amorphous Hf39Zr36La25 oxynitride with 20% N / ML-r2SCAN+rVV10 (remark: a learned potential made the glass) / formation energy per atom: -3.29 eV atom⁻¹
ScZn/AlGaN2 (10-10) Schottky contact / ML-r2SCAN / specific interface energy γi: -1.13 J/m^2
tetragonal magnesium zinc tin arsenide MgZnSn2As4 (I-4) / ML-r2SCAN / formation energy per atom: -0.33 eV atom⁻¹
monoclinic barium lanthanum bismuth oxide Ba2LaBiO6 (C2/m), carbon replacing oxygen (C_O) / ML-r2SCAN with HSE06 band edges (remark: further charges may be stable) / acceptor ionization energy (0/−): 2.79 eV
tetragonal MgNbZn4Si4Pt4 (I4/mmm) / ML-r2SCAN / formation energy per atom: -0.52 eV atom⁻¹
orthorhombic zirconium tantalum nitride ZrTaN (Pnma), (111) slab / ML-r2SCAN / E_vac − EF: 3.50 eV
tetragonal Ag-Ru-In compound Ag4Ru4In (I4/mmm) / ML-r2SCAN / estimated band gap: 0.00 eV
Cs2Sn4TeBr8 (I4/m) / ML-HSEsol / static dielectric constant κ: 17.9
ZrW2O8 (P213), N on O's site / ML-r2SCAN with HSE06 band edges (remark: further charges may be stable) / E(+/0) - E_VBM: 1.56 eV
triclinic La2TbZn6Co2MoAu2 (P1), neutral vacancy on the terbium sublattice (V_Tb), under terbium-rich conditions / ML-r2SCAN / defect formation energy: 3.21 eV
tetragonal tantalum zinc antimonide Ta5ZnSb2 (I4/mcm), (112) slab / ML-r2SCAN / E_surf: 1.76 J/m^2
monoclinic Na-Ca compound Na5Ca (Cm) / ML-r2SCAN / ωp: 4.64 eV
orthorhombic magnesium beryllium telluride MgBeTe2 (Pna21) / ML-GW (G0W0 from r2SCAN) / estimated band gap: 3.99 eV
non-crystalline silicon tantalum magnesium oxynitride (Ta/(Si+Ta+Mg) = 0.27, Mg/(Si+Ta+Mg) = 0.21, N/(N+O) = 0.23) / ML-r2SCAN (remark: a learned potential made the glass) / estimated Eg including tail states: 2.85 eV
tetragonal CuAlTe2 (110)/hexagonal CuAlO2 (10-10) / ML-r2SCAN+rVV10 (remark: this method failed a lab check) / W_sep: 0.59 J/m^2
Mg2ZrIr3 (Cm) / ML-r2SCAN / formation energy per atom: -0.62 eV atom⁻¹
orthorhombic Ba7RaCd8Si8Se32 (Ama2), phosphorus replacing silicon (P_Si), Δμ at the growth limit of lowest defect ΔHf / ML-r2SCAN with HSE06 band edges (remark: further charges may be stable) / formation energy (EF = Eg/2): 0.65 eV
ScSn2/In2AsP (110) Schottky contact / ML-r2SCAN with HSE06 band edges (remark: this method failed a lab check) / ΦBn: -0.28 eV
tetragonal CaF2 (calcium fluoride) (P42/mnm), (101) slab, from the bulk band edges / ML-r2SCAN+rVV10 / E_vac − E_VBM: 8.51 eV
hexagonal ZnAlGeN3 (P61), carbon replacing nitrogen (C_N) / ML-HSE06 (remark: further charges may be stable) / acceptor ionization energy (0/−): 1.34 eV
Al0.4375Ga0.5625As/In0.375Ga0.625As0.25P0.75 on AlAs(001) / ML-HSE06+SOC (remark: this method failed a lab check) / band offset CBM(In0.375Ga0.625As0.25P0.75) − CBM(Al0.4375Ga0.5625As): -0.29 eV
tetragonal ClRh2IrB (P4/mmm) / ML-r2SCAN / estimated band gap: 0.00 eV
junction between In0.125Ga0.875As0.1875Sb0.8125 and Ga0.25Al0.75Sb, strained to AlSb (001) / ML-HSE06+SOC (remark: this method failed a lab check) / band offset CBM(Al0.75Ga0.25Sb) − CBM(In0.125Ga0.875As0.1875Sb0.8125): 0.83 eV
calcium metaborate-I, (001) slab / ML-r2SCAN+rVV10 / E_surf: 0.54 J/m^2
HgSbSe3 in bilayer form / ML-r2SCAN+rVV10 (remark: this method failed a lab check) / work of separation W_sep: 0.366 J/m^2
monoclinic Pb4HfMg2TeO13 (P21), temperature: 300 / ML-r2SCAN / average lattice thermal conductivity κL at 300 K without isotope scattering (Boltzmann transport equation, r2SCAN): 1.11 W/(m K)
CuAu (101) bonded to MgF2 (101) (rutile type) / ML-r2SCAN+rVV10 (remark: this method failed a lab check) / W_sep: 0.48 J/m^2
orthorhombic SrMnO(BO3) (Pnma) / ML-r2SCAN+U (remark: without LO-TO splitting) / highest-frequency Γ mode without LO–TO splitting: 1319 cm⁻¹
Ni (111) bonded to Pt2Si (101) (ThH2 type) / ML-r2SCAN+rVV10 (remark: this method failed a lab check) / W_sep: 3.22 J/m^2
orthorhombic Ta-Co-Pt-Rh compound Ta6Co7Pt26Rh15 (Pmma), (101) slab / ML-r2SCAN / E_vac − EF: 4.93 eV
graphane (CH) (P-3m1), aluminum replacing carbon (Al_C), Δμ at the growth limit of lowest defect ΔHf / ML-r2SCAN with HSE06 band edges (remark: further charges may be stable) / formation energy (EF = Eg/2): 4.50 eV
NiWO4 (Pc), neutral Ni vacancy, Ni-rich / ML-r2SCAN+U / defect formation energy: 4.84 eV